# Estimates from a network trained on simulations for possibly hypothetical materials

When β-Al0.5In0.5GaO3/β-Ga2O3 on β-AlIn0.5Ga0.5O3(010) is calculated with an ML model of a dielectric-dependent hybrid + spin-orbit coupling (remark: this method failed a lab check), the VBO (β-Al0.5In0.5GaO3 − β-Ga2O3) is 0.2 eV.
When a SrTiO3/KNb0.25Ta0.75O3 heterostructure grown on PbTiO3(001) is calculated with an ML model of a dielectric-dependent hybrid + spin-orbit coupling (remark: this method failed a lab check), the VBO (SrTiO3 − KTa0.75Nb0.25O3) is 0.4 eV.
We ran an ML model of a dielectric-dependent hybrid + spin-orbit coupling on a β-Al1.25In0.25Ga0.5O3/β-AlGa0.75In0.25O3 heterostructure grown on β-Al0.5Ga1.5O3(010) (remark: this method failed a lab check) and found that its VBO (β-Al1.25In0.25Ga0.5O3 − β-AlIn0.25Ga0.75O3) is -0.1 eV.
We ran an ML model of a dielectric-dependent hybrid + spin-orbit coupling on a Pb0.5Ca0.5HfO3/YInO3 heterostructure grown on NdScO3(001) (remark: this method failed a lab check) and found that its VBO (Ca0.5Pb0.5HfO3 − YInO3) is 0.8 eV.
When a β-Al0.75In0.5Ga0.75O3/β-Ga1.5Al0.5O3 heterostructure grown on β-Al0.25Ga1.75O3(001) is calculated with an ML model of a dielectric-dependent hybrid + spin-orbit coupling (remark: this method failed a lab check), the VBO (β-Al0.75In0.5Ga0.75O3 − β-Al0.5Ga1.5O3) is 0.1 eV.
When an YScO3/Pb0.5Ba0.5SnO3 heterostructure grown on SrTiO3(001) is calculated with an ML model of a dielectric-dependent hybrid + spin-orbit coupling (remark: this method failed a lab check), the VBO (YScO3 − Ba0.5Pb0.5SnO3) is -0.1 eV.
When a β-Al0.25In0.25Ga1.5O3/β-Ga1.5In0.5O3 heterostructure grown on β-Ga2O3(010) is calculated with an ML model of a dielectric-dependent hybrid + spin-orbit coupling (remark: this method failed a lab check), the VBO (β-Al0.25In0.25Ga1.5O3 − β-In0.5Ga1.5O3) is 0.0 eV.
We ran an ML model of a dielectric-dependent hybrid + spin-orbit coupling on a β-Ga0.75Al1.25O3/β-In0.5Al0.5GaO3 heterostructure grown on β-Al0.25In0.25Ga1.5O3(−201) (remark: this method failed a lab check) and found that its VBO (β-Al1.25Ga0.75O3 − β-Al0.5In0.5GaO3) is -0.6 eV.
When LaGaO3/LaScO3 on Sr0.5Ca0.5Zr0.5Ti0.5O3(001) is calculated with an ML model of a dielectric-dependent hybrid + spin-orbit coupling (remark: this method failed a lab check), the VBO (LaGaO3 − LaScO3) is -0.1 eV.
We ran an ML model of a dielectric-dependent hybrid + spin-orbit coupling on KNbO3/La0.5Y0.5ScO3 on PrScO3(001) (remark: this method failed a lab check) and found that its VBO (KNbO3 − La0.5Y0.5ScO3) is 0.3 eV.
When SrSnO3/CaZr0.75Ti0.25O3 on LaAl0.75Sc0.25O3(001) is calculated with an ML model of a dielectric-dependent hybrid + spin-orbit coupling (remark: this method failed a lab check), the VBO (SrSnO3 − CaZr0.75Ti0.25O3) is -0.5 eV.
When a β-Ga2O3/β-Al0.75In0.5Ga0.75O3 heterostructure grown on β-Al0.25Ga1.75O3(010) is calculated with an ML model of a dielectric-dependent hybrid + spin-orbit coupling (remark: this method failed a lab check), the VBO (β-Ga2O3 − β-Al0.75In0.5Ga0.75O3) is -0.1 eV.
We ran an ML model of a dielectric-dependent hybrid + spin-orbit coupling on a BiGaO3/Pb0.5Ba0.5TiO3 heterostructure grown on NdGaO3(001) (remark: this method failed a lab check) and found that its VBO (BiGaO3 − Ba0.5Pb0.5TiO3) is -0.1 eV.
When KTa0.25Nb0.75O3/KNbO3 on Ba0.5Sr0.5TiO3(001) is calculated with an ML model of a dielectric-dependent hybrid + spin-orbit coupling (remark: this method failed a lab check), the VBO (KTa0.25Nb0.75O3 − KNbO3) is -0.1 eV.
When a KSb0.5Ta0.5O3/KTaO3 heterostructure grown on SrZr0.5Ti0.5O3(001) is calculated with an ML model of a dielectric-dependent hybrid + spin-orbit coupling (remark: this method failed a lab check), the VBO (KTa0.5Sb0.5O3 − KTaO3) is -0.3 eV.
We ran an ML model of a dielectric-dependent hybrid + spin-orbit coupling on β-In0.25Ga1.75O3/β-AlIn0.5Ga0.5O3 on β-Al1.25In0.25Ga0.5O3(001) (remark: this method failed a lab check) and found that its VBO (β-In0.25Ga1.75O3 − β-AlIn0.5Ga0.5O3) is 0.0 eV.
We ran an ML model of a dielectric-dependent hybrid + spin-orbit coupling on β-In0.25Ga1.75O3/β-Al0.5In0.5GaO3 on β-Al0.25In0.25Ga1.5O3(010) (remark: this method failed a lab check) and found that its VBO (β-In0.25Ga1.75O3 − β-Al0.5In0.5GaO3) is -0.2 eV.
We ran an ML model of a dielectric-dependent hybrid + spin-orbit coupling on a β-Al0.25In0.5Ga1.25O3/β-Ga0.75Al1.25O3 heterostructure grown on β-In0.5Ga1.5O3(−201) (remark: this method failed a lab check) and found that its VBO (β-Al0.25In0.5Ga1.25O3 − β-Al1.25Ga0.75O3) is 0.4 eV.
We ran an ML model of a dielectric-dependent hybrid + spin-orbit coupling on an AgTaO3/KSb0.5Ta0.5O3 heterostructure grown on SrTiO3(001) (remark: this method failed a lab check) and found that its VBO (AgTaO3 − KTa0.5Sb0.5O3) is 1.2 eV.
We ran an ML model of a dielectric-dependent hybrid + spin-orbit coupling on a β-Ga2O3/β-Al0.25In0.5Ga1.25O3 heterostructure grown on β-Ga2O3(−201) (remark: this method failed a lab check) and found that its VBO (β-Ga2O3 − β-Al0.25In0.5Ga1.25O3) is -0.4 eV.
When a PbHfO3/Ba0.5Ca0.5Sn0.75Ti0.25O3 heterostructure grown on PbSnO3(001) is calculated with an ML model of a dielectric-dependent hybrid + spin-orbit coupling (remark: this method failed a lab check), the VBO (PbHfO3 − Ba0.5Ca0.5Sn0.75Ti0.25O3) is 1.2 eV.
We ran an ML model of a dielectric-dependent hybrid + spin-orbit coupling on a Pb0.5Ca0.5ZrO3/Sr0.5Ca0.5Zr0.75Ti0.25O3 heterostructure grown on LaScO3(001) (remark: this method failed a lab check) and found that its VBO (Ca0.5Pb0.5ZrO3 − Sr0.5Ca0.5Zr0.75Ti0.25O3) is 1.3 eV.
When CaZrO3/KTaO3 on SrZrO3(001) is calculated with an ML model of a dielectric-dependent hybrid + spin-orbit coupling (remark: this method failed a lab check), the VBO (CaZrO3 − KTaO3) is -0.5 eV.
We ran an ML model of a dielectric-dependent hybrid + spin-orbit coupling on β-Al0.75Ga1.25O3/β-Al1.25Ga0.75O3 on β-Ga2O3(001) (remark: this method failed a lab check) and found that its VBO (β-Al0.75Ga1.25O3 − β-Al1.25Ga0.75O3) is 0.1 eV.